Estimates, from a fitted model

# ML-estimated Debye temperature [K]; ML-estimated average volume per atom [Å³]; ML-estimated bulk modulus [gigapascals]
GdInGa intermetallic | 236 24 66
sodium potassium magnesium antimonide Na0.7K0.3MgSb | 249 29 27.3
vanadium copper sulfide V7Cu2S8 | 379 15.4 103
CePdRuSi4Sr | 325 19.3 102
HoCr2Ga2 | 310 17.5 88
DyGe2Pt2 | 196 18.1 146
Nb5Mn4 intermetallic | 405 15.0 175
AsPt3 | 205 15.3 213